tetragonal Pd$_{4}$Se(110) on a cubic GaN(100) substrate by ML-r²SCAN+rVV10 with HSE06 band edges (remark: this method failed a lab check) -> hole barrier 1.76 eV
CdZnSe2 (space group Pmn21) by ML-r2SCAN -> elastic constant (C12) 40 GPa
Sr$_{2}$Y$_{2}$Cu$_{2}$O$_{7}$ (space group Ima2), 300 K by ML-r2SCAN -> lattice thermal conductivity 2.98 W/(m K)
Ti$_{2}$CuAl (space group P4/mmm) by ML-r2SCAN -> absorption of a small sphere in water (400 to 700 nm) 16.3 μm²/μm³
Mg2Sc3Cu2Pd6 (space group P4/nmm) by ML-r2SCAN -> magnetisation 0.021 T
RbGeF$_{5}$ (space group C2/c) by ML-r²SCAN shifted to the HSE06 gap -> refractive index at long wavelengths 1.392
La7Ir4Ni (space group Cm) by ML-r2SCAN -> longitudinal sound speed 3.00 km/s
Ba2YNiO6 (space group Fm-3m) by ML-r2SCAN -> Curie Weiss temperature 82 K
C9H13Br2CoNO2 (space group P4bm, #100) by ML-r²SCAN+rVV10 -> estimated least direct gap 1.72 eV
CaMgGa$_{10}$ (space group Pmmm) by ML-r2SCAN -> reflectance (633 nm) 78.0 %
KBe$_{15}$Cd$_{4}$SbPbO$_{23}$ (space group P$\bar{1}$) by ML-r2SCAN -> vibrational free energy (1000 K) -137 meV/atom
HfOs deposited on AlP(110) by ML-r²SCAN with HSE06 band edges (remark: this method failed a lab check) -> hole barrier 1.71 eV